formula, space group, system, method, remark, ionization potential [eV]
Nd2O3, Pnma, "(100) surface, from the bulk band edges", ML-HSE06, 4f levels left out, 6.6
ZrSe₂O₆, "P-3m1, trigonal", "(10-12) slab, from the bulk band edges", ML-HSE06, -, 7.9